Task: estimate the ML-r2SCAN meta-GGA result for the (10-2) surface of Ag4NbTa3Li8Se16 (P2_1).
Answer: ionization energy 5.27 eV

Task: estimate the ML-r2SCAN+U result for the (101) surface of CrRaO4 (I4_1/a).
Answer: ionization energy 5.73 eV

Task: estimate the ML-r2SCAN meta-GGA result for the (131) surface of Pd2MgO3 (C2/m).
Answer: ionization energy 4.60 eV

Q: What does ML-r2SCAN meta-GGA give for the (010) surface of Sb3AsSe3 (Cm)?
A: The ionization energy is 4.98 eV.

Task: estimate the ML-r2SCAN+rVV10 result for the (11-20) surface of As3GaIn2Mo2Se13 (P312).
Answer: ionization energy 5.27 eV

Q: What does ML-GGA-PBEsol give for the (001) surface of ZnTa3CeN7 (Cm)?
A: The ionization energy is 5.28 eV.

Q: What does ML-r2SCAN+rVV10 give for the (001) surface of Sn2Na2S5 (C2/c)?
A: The ionization energy is 5.20 eV.

Q: What does ML-r2SCAN meta-GGA give for the (111) surface of Y3TiO6 (Ia-3)?
A: The ionization energy is 2.88 eV.

Q: What does ML-r2SCAN+rVV10 give for the (100) surface of RhGaO3 (C2/m)?
A: The ionization energy is 5.28 eV.

Q: What does ML-r2SCAN+D4 give for the (0001) surface of HfAg2Br6 (R-3)?
A: The ionization energy is 6.80 eV.

Q: What does ML-r2SCAN meta-GGA give for the (001) surface of LaAs3O9 (P2_1/m)?
A: The ionization energy is 7.44 eV.

Task: estimate the ML-r2SCAN meta-GGA result for the (110) surface of BiOF (F-43m).
Answer: ionization energy 5.86 eV

Task: estimate the ML-r2SCAN meta-GGA result for the (010) surface of Mg2CdS3 (Cc).
Answer: ionization energy 6.64 eV

Q: What does ML-r2SCAN+rVV10 give for the (011) surface of ReNaO4 (P2_1/c)?
A: The ionization energy is 8.15 eV.

Task: estimate the ML-r2SCAN meta-GGA result for the (0001) surface of RbHgTeO3 (R-3m).
Answer: ionization energy 4.50 eV

Q: What does ML-r2SCAN+rVV10 give for the (10-4) surface of Al2In4S9 (P2_1)?
A: The ionization energy is 6.40 eV.

Q: What does ML-r2SCAN+U give for the (11-20) surface of Ac3GdV4O16 (R3c)?
A: The ionization energy is 7.07 eV.

Q: What does ML-r2SCAN meta-GGA give for the (41-1) surface of ZnHf2Zr3Nb2O16 (P-1)?
A: The ionization energy is 7.18 eV.

Task: estimate the ML-r2SCAN+rVV10 result for the (100) surface of SnBi2BaS6 (C2/c).
Answer: ionization energy 5.60 eV

Task: estimate the ML-r2SCAN meta-GGA result for the (11-20) surface of CdGa4As4S (R3m).
Answer: ionization energy 5.34 eV

Q: What does ML-r2SCAN+rVV10 give for the (0001) surface of NiPtS2Br2 (P-3m1)?
A: The ionization energy is 5.95 eV.

Q: What does ML-r2SCAN meta-GGA give for the (100) surface of PbS (Ibam)?
A: The ionization energy is 4.72 eV.

Task: estimate the ML-r2SCAN meta-GGA result for the (110) surface of Ba2TiO3F3 (P-1).
Answer: ionization energy 4.87 eV

Task: estimate the ML-r2SCAN+rVV10 result for the (0001) surface of LaNb3S6 (P6322).
Answer: ionization energy 1.96 eV